Machine-learning estimates, not calculations

Ca4Bi2O (001)/K2S3 (010) stack / ML-r2SCAN+rVV10 / work of separation (WoS) 0.5 J/m2
Fm-3m LaBi(100) on P63/mmc Tb(10-11) / ML-r2SCAN+rVV10 / work of separation (WoS) 1.5 J/m2
Nb5Se4 (110)/CaBr2 (100) stack / ML-r2SCAN+rVV10 (remark: this method failed a lab check: work of separation) / work of separation (WoS) 0.6 J/m2
R-3m Y2C(10-14) on R-3c NdAlO3(01-12) / ML-r2SCAN+rVV10 (remark: this method failed a lab check: work of separation) / work of separation (WoS) 1.6 J/m2